Rough figures, taken from calculations and perturbed at random.

In this work, the conduction band offset of GeS with respect to MoTe2 for orthorhombic GeS(100) grown on hexagonal MoTe2(0001) at the approximate r2SCAN+rVV10 with HSE06 band edges level is about 0.15 eV.
The approximate DFT-r2SCAN mean segregation energy ΔE_seg per point defect for a Σ9(221) grain boundary in Cu with C in hole 2 and C in hole 3 and C for its roomy atom is about -0.90 eV.
With exchange and correlation described by approximate DFT-r2SCAN, the ΔE_seg (deepest site) for the Ti impurity in HCP Co at T = 600 K is -0.19 eV.
The short answer is that the approximate DFT-r2SCAN (0/-1) acceptor level above the valence band for the Y_Ge–Hf_Ge pair in hexagonal GeO2 (remark: Hf_Ge–Y_Ge(0) is lower with its parts further apart; Hf_Ge–Y_Ge(-1) is lower with its parts further apart) is about 1.73 eV.
For the point defect Cu_i in quartz (SiO2) (P3_221) (remark: the host may rearrange around Cu_i(-1)), we find the approximate DFT-r2SCAN (+1/-1) transition level above the valence band to be about 5.2 eV.
For C2/c Y2SiO5(10-1) on F-43m ZnTe(110), we find the approximate r2SCAN+rVV10 with HSE06 band edges valence band offset of Y2SiO5 with respect to ZnTe to be -2.40 eV.
According to approximate DFT-HSE06, the (+1/0) donor level above the valence band for the point defect Ca_Al in 2H-AlN equals 1.3 eV.
